| Formula | Symmetry | Case | Functional | Remark | Result |
|---|---|---|---|---|---|
| Ga3Sn2Zn7 | #166 | - | ML-r²SCAN | - | Poisson ratio (ν) 0.362 |
| double perovskite Sr2DyNbO6 | - | point defect H_i, in the growth regime where the defect forms most readily | ML-r2SCAN with HSE06 band edges | further charges may be stable | E_form at the VBM (q = -1) 6.24 eV |